Predictions of a model fitted to DFT:

We ran ML-DFT-r2SCAN on a dilute Nb solute in Al [Im-3m] and found that its dissolution energy from the elemental solute is -0.98 eV.